README: all listed values are machine-learned estimates of what the stated method would give and should not be cited as calculations or measurements. Some random noise has been added.

Result for an interface between ScSi and SiGe(110) containing the hafnium interstitial (remark: an idealized interface), ML-r2SCAN level, minimum segregation energy (interface minus semiconductor interior, at the most favourable site): -2.64 eV.
The ML-r2SCAN prediction for the segregation energy (negative when the best interface site is more stable than a site inside the semiconductor) of one vanadium atom in an interstitial position placed at the Cr-on-Si(100) interface (remark: an idealized interface) is about -2.5 eV.
For the phosphorus-on-Si substitution placed at the YGa6-on-Si(100) interface (remark: an idealized interface), the minimum segregation energy (interface minus semiconductor interior, at the most favourable site) at the ML-r2SCAN level of theory is about -1.2 eV.
The ML-r2SCAN functional places the interface segregation energy (lowest-energy interface site minus semiconductor bulk site) for an interstitial nitrogen atom at the interface that Si(100) forms with La (fcc) (remark: an idealized interface) at about -3.05 eV.
The ML-r2SCAN functional places the dopant segregation energy for the Al_i defect at the plane of contact between TiO2 and Si(100) (remark: an idealized interface; a learned potential made the glass) at about -3.5 eV.
